tetragonal RhSb2Zr5 (No. 140) was studied in ML-r²SCAN, where its shear modulus equals 46.6 GPa.
tetragonal Mo5NbW2 (No. 139) was studied in ML-r²SCAN, where its shear modulus equals 127 GPa.
Within ML-r2SCAN+U+rVV10, triclinic Ca2Cu4Mn3O22P4 (No. 2) is found to have a shear modulus of 54 GPa.
orthorhombic BaC3Ca2O9 (No. 19) was studied in ML-r²SCAN, where its shear modulus equals 26.8 GPa.
Within ML-r²SCAN, HgW6O18 (P6) is found to have a shear modulus of 62 GPa.
Within ML-r²SCAN, hexagonal GaSn2Zr6 (No. 189) is found to have a shear modulus of 60 GPa.
monoclinic Al2Mg2Te5 (No. 5) was studied in ML-r²SCAN, where its shear modulus equals 14.8 GPa.
tetragonal Au2Pd5Ti (No. 139) was studied in ML-r²SCAN, where its shear modulus equals 59 GPa.
Within ML-r²SCAN, tetragonal Fe7N2Pd (No. 123) is found to have a shear modulus of 75 GPa.
Within ML-GGA-PBEsol, rhombohedral N2NbOs2 (No. 160) is found to have a shear modulus of 200 GPa.
MgCuMoF10 (P21) was studied in ML-r2SCAN+U, where its shear modulus equals 19.6 GPa.
trigonal C3Ga2Ta4 (No. 164) was studied in ML-GGA-PBEsol, where its shear modulus equals 120 GPa.
Within ML-GGA-PBEsol, monoclinic CuNb2Te4 (No. 6) is found to have a shear modulus of 33.5 GPa.
Within ML-r²SCAN, Na2Ti2O5 (C2/m) is found to have a shear modulus of 37.9 GPa.
Within ML-r2SCAN+rVV10, hexagonal BaPtTe (No. 187) is found to have a shear modulus of 28.1 GPa.
orthorhombic Ge2La3Si (No. 63) was studied in ML-r²SCAN, where its shear modulus equals 37.9 GPa.